Estimated by a model fitted to DFT

crystal; space group; case; functional; result
silicon; -; nearest-neighbor pair of an iron interstitial and a bismuth atom occupying a silicon site; ML-predicted HSE06; binding energy (positive if they attract) (Bi_Si(+1) + Fe_i(0) → Bi_Si–Fe_i(+1)) 0.03 eV
cuprite Cu2O; -; Si at a site normally held by O with an extra K atom between lattice sites as its nearest neighbour; ML-predicted HSE06; complex binding energy, Si_O(0) + K_i(+1) → Si_O–K_i(+1) 0.25 eV
m-ZrO2; -; nearest-neighbour pair of La at a site normally held by Zr and Na at a site normally held by Zr; ML-predicted HSE06; binding energy for E_F pinned at mid-gap -0.33 eV
HfZrO4; Pc; complex of C on the O sublattice and a single Na interstitial at nearest-neighbour separation, an ordered alloy; ML-estimated HSE06; binding energy (positive if they attract) (between neutral defects) 2.67 eV
2H-WSe2; P63/mmc; I on Se's site next to Sn on W's site; surrogate HSE06; binding energy when E_F lies at the conduction band's bottom 0.94 eV
4H-SiC; -; chlorine on the carbon site next to an extra, interstitial sodium atom; ML-HSE06; binding energy (positive if they attract) (between neutral defects) 1.47 eV
zinc-blende ZnS; F-43m; Ga_Zn-Ga_Zn complex; ML-predicted HSE06; association energy for Ga_Zn(+1) + Ga_Zn(+1) → Ga_Zn–Ga_Zn(+2) -0.31 eV
zinc-blende InP; -; nearest-neighbour pair of Mn on the In sublattice and Hf on the In sublattice; ML-predicted HSE06; binding energy for E_F pinned at mid-gap 0.36 eV